Estimated by a model fitted to DFT

| Compound | Method | Remark | Ideal work of separation [J/m²] |
|---|---|---|---|
| P4/mbm Ta3B2(111) grown on Pm-3m ScAl3(110) | estimated r²SCAN+rVV10 | - | 3.5 |
| Zn(0001)/polar orthorhombic hafnia-type ZrO2(100) | estimated r²SCAN+rVV10 | this method failed a lab check: a work of adhesion's change between two substrates | 0.57 |
| P-62m Pt2Ge(10-10) grown on P63/mmc Sr(0001) | estimated r²SCAN+rVV10 | - | 2.62 |
| Fd-3m MgAl2O4(110) grown on Pm-3m CsAu(100) | estimated r²SCAN+rVV10 | - | 0.75 |
| I-4 ZnGa2Se4(100) grown on P4/mbm KAlF4(001) | estimated r²SCAN+rVV10 | - | 0.09 |
| Mg(0001)/ZrN(001) | estimated r²SCAN+rVV10 | this method has passed no lab check, and failed one on pairs that react | 1.29 |
| Ti(0001)/ReB2(10−10) | estimated r²SCAN+rVV10 | this method has passed no lab check, and failed one on pairs that react | 5.96 |
| P-6m2 WC(11-20) grown on Pnma NiSi(001) | estimated r²SCAN+rVV10 | - | 4.59 |
| P63/mmc PtSn(10-10) grown on P-62m CaAgAs(10-10) | estimated r²SCAN+rVV10 | this method failed a lab check: work of separation | 1.46 |
| Fm-3m ZrN(100) grown on P-3m1 SnSe2(0001) | estimated r²SCAN+rVV10 | this method failed a lab check: work of separation | 1.55 |
| P63/mcm Ti5Si3(10-10) on Fm-3m YH2(110) | estimated r²SCAN+rVV10 | - | 2.31 |
| P-6m2 MoC(10-10) grown on P42/mnm TaO2(110) | estimated r²SCAN+rVV10 | - | 2.5 |
| P42/mnm RuO2(100) grown on P4/mbm V3B2(100) | estimated r²SCAN+rVV10 | - | 5.69 |
| Fd-3m YRh2(110) grown on I-42d CaGeN2(001) | estimated r²SCAN+rVV10 | this method failed a lab check: work of separation | 2.82 |
| Pa-3 MgSe2(100) grown on Fm-3m NaI(100) | estimated r²SCAN+rVV10 | - | 0.45 |
| R-3c Al2O3(01-12) on Pa-3 MgTe2(100) | estimated r²SCAN+rVV10 | - | 0.77 |
| Fm-3m YSe(100) grown on Fd-3m C(111) | estimated r²SCAN+rVV10 | this method failed a lab check: work of separation | 3.28 |
| Cmcm BaZnOS(010) grown on Fdd2 Sr3As4(110) | estimated r²SCAN+rVV10 | - | 0.58 |
| Cmc21 Ge2ON2(100) on R-3m LiCoO2(0001) | estimated r²SCAN+rVV10 | - | 1.68 |
| Fm-3m TaN(100) grown on Cmcm NbB(001) | estimated r²SCAN+rVV10 | - | 3.8 |
| I41/amd Sn(110) on Pm-3m MgAg(111) | estimated r²SCAN+rVV10 | - | 1.71 |
| P63/mcm Hf5Ge3(10-11) on Cmcm DyCl3(010) | estimated r²SCAN+rVV10 | this method failed a lab check: work of separation | 1.23 |
| Im-3m Nb(110) on P63/mmc AuSn(10-10) | estimated r²SCAN+rVV10 | - | 2.9 |
| P-3m1 NiTe2(0001) grown on P6/mmm LaCu2(0001) | estimated r²SCAN+rVV10 | - | 1.76 |
| C2/m TaSb2(20-1) on P63/mmc Tm(10-10) | estimated r²SCAN+rVV10 | - | 2.6 |
| Pm-3n V3Si(110) grown on P63/m Nb3S4(10-10) | estimated r²SCAN+rVV10 | - | 3.28 |
| Pm-3m Ba3SnO(110) grown on P63/mmc MoTe2(0001) | estimated r²SCAN+rVV10 | this method failed a lab check: work of separation | 0.56 |
| P-3m1 ZrS2(0001) on I4/m CsAgO(110) | estimated r²SCAN+rVV10 | - | 0.4 |
| Fd-3m Si(110) grown on I-42d CuGaTe2(110) | estimated r²SCAN+rVV10 | - | 1.24 |
| I-42d AgAlS2(103) grown on R-3m NaRhO2(0001) | estimated r²SCAN+rVV10 | - | 0.71 |
| Pm-3m ZrIr3(111) on P3121 AlPO4(0001) | estimated r²SCAN+rVV10 | this method failed a lab check: work of separation | 1.84 |
| P-6m2 TaN(10-10) grown on Fm-3m TaC(100) | estimated r²SCAN+rVV10 | - | 1.31 |